Estimates for ideal, clean interfaces

## hexagonal Dy(10-11) on a cubic MgAg(110) substrate
surrogate r2SCAN+rVV10 results
work of separation: 1.9 J/m²

## cubic TiC(100) on a cubic KF(100) substrate
surrogate r2SCAN+rVV10 results
remark: this method failed a lab check: work of separation
work of separation: 0.3 J/m²

## I4/mcm Zr2Ni(110) on R-3m RbNdSe2(10-14)
surrogate r2SCAN+rVV10 results
remark: this method failed a lab check: work of separation
work of separation: 1.5 J/m²

## Pm-3m LaPd3(100) on Fm-3m RbI(100)
surrogate r2SCAN+rVV10 results
remark: this method failed a lab check: work of separation
work of separation: 0.6 J/m²

## cubic ThRh₃(111) on a cubic LaB₆(111) substrate
surrogate r2SCAN+rVV10 results
work of separation: 4.2 J/m²

## P213 RhSi(100) on Fm-3m PrN(100)
surrogate r2SCAN+rVV10 results
remark: this method failed a lab check: work of separation
work of separation: 1.7 J/m²

## hexagonal MnAs(10-10) on a hexagonal Ti₃Al(10-10) substrate
surrogate r2SCAN+rVV10 results
work of separation: 3 J/m²

## hexagonal NbSi₂(10-10) on a cubic Ti₃AlN(110) substrate
surrogate r2SCAN+rVV10 results
work of separation: 4.4 J/m²

## cubic PrCd(111) on a tetragonal Ti₅Si₄(001) substrate
surrogate r2SCAN+rVV10 results
work of separation: 2.6 J/m²

## orthorhombic Rb₂Se₃(110) on a cubic GaAs(111)B substrate
surrogate r2SCAN+rVV10 results
work of separation: 0.6 J/m²

## cubic TiRu(110) on a cubic C(111) substrate
surrogate r2SCAN+rVV10 results
remark: this method failed a lab check: work of separation
work of separation: 6 J/m²

## cubic CuS₂(110) on a tetragonal CuGaSe₂(110) substrate
surrogate r2SCAN+rVV10 results
remark: this method failed a lab check: work of separation
work of separation: 0.7 J/m²